{"formula": "BL LuSe₃", "xc": "ML-r²SCAN+rVV10", "remark": "this method failed a lab check", "ideal work of separation [J/m2]": 0.39}
{"formula": "BL InSe", "xc": "ML-r²SCAN+rVV10", "remark": "this method failed a lab check", "ideal work of separation [J/m2]": 0.24}
{"formula": "bilayer KC2H3O3", "xc": "ML-r²SCAN+rVV10", "remark": "this method failed a lab check", "ideal work of separation [J/m2]": 0.22}
{"formula": "bilayer Ta2Te", "xc": "ML-r²SCAN+rVV10", "remark": "this method failed a lab check", "ideal work of separation [J/m2]": 0.52}
{"formula": "bilayer BaPSe3", "xc": "ML-r²SCAN+rVV10", "remark": "this method failed a lab check", "ideal work of separation [J/m2]": 0.25}
{"formula": "bilayer Hf3S2", "xc": "ML-r²SCAN+rVV10", "remark": "this method failed a lab check", "ideal work of separation [J/m2]": 0.50}
{"formula": "BL PbBi₂Te₂S₂", "xc": "ML-r²SCAN+rVV10", "remark": "this method failed a lab check", "ideal work of separation [J/m2]": 0.29}
{"formula": "BL MnCoTe₄", "xc": "ML-r²SCAN+rVV10", "remark": "this method failed a lab check", "ideal work of separation [J/m2]": 0.51}
{"formula": "BL KGe₂H₃O₃", "xc": "ML-r²SCAN+rVV10", "remark": "this method failed a lab check", "ideal work of separation [J/m2]": 0.26}
{"formula": "BL Bi₂Te₃", "xc": "ML-r²SCAN+rVV10", "remark": "this method failed a lab check", "ideal work of separation [J/m2]": 0.30}
{"formula": "bilayer LiNH3I", "xc": "ML-r²SCAN+rVV10", "remark": "this method failed a lab check", "ideal work of separation [J/m2]": 0.27}
{"formula": "bilayer TaCoTe4", "xc": "ML-r²SCAN+rVV10", "remark": "this method failed a lab check", "ideal work of separation [J/m2]": 0.36}
{"formula": "BL MoAg₂S₄", "xc": "ML-r²SCAN+rVV10", "remark": "this method failed a lab check", "ideal work of separation [J/m2]": 0.25}
{"formula": "BL HgBr₂", "xc": "ML-r²SCAN+rVV10", "remark": "this method failed a lab check", "ideal work of separation [J/m2]": 0.23}
{"formula": "BL La₂PCl₂", "xc": "ML-r²SCAN+rVV10", "remark": "this method failed a lab check", "ideal work of separation [J/m2]": 0.21}
{"formula": "BL CrSbSe₄", "xc": "ML-r²SCAN+rVV10", "remark": "this method failed a lab check", "ideal work of separation [J/m2]": 0.30}
{"formula": "BL ThTe₃", "xc": "ML-r²SCAN+rVV10", "remark": "this method failed a lab check", "ideal work of separation [J/m2]": 0.29}
{"formula": "BL VRhTe₄", "xc": "ML-r²SCAN+rVV10", "remark": "this method failed a lab check", "ideal work of separation [J/m2]": 0.42}
{"formula": "BL ZnHSe₃", "xc": "ML-r²SCAN+rVV10", "remark": "this method failed a lab check", "ideal work of separation [J/m2]": 0.28}
{"formula": "BL AlO(OH)", "xc": "ML-r²SCAN+rVV10", "remark": "this method failed a lab check", "ideal work of separation [J/m2]": 0.93}
{"formula": "BL AgSiSO₃F₃", "xc": "ML-r²SCAN+rVV10", "remark": "this method failed a lab check", "ideal work of separation [J/m2]": 0.22}
{"formula": "bilayer ScPS4", "xc": "ML-r²SCAN+rVV10", "remark": "this method failed a lab check", "ideal work of separation [J/m2]": 0.23}
{"formula": "bilayer As2S3", "xc": "ML-r²SCAN+rVV10", "remark": "this method failed a lab check", "ideal work of separation [J/m2]": 0.26}
{"formula": "BL ZnBr₂", "xc": "ML-r²SCAN+rVV10", "remark": "this method failed a lab check", "ideal work of separation [J/m2]": 0.19}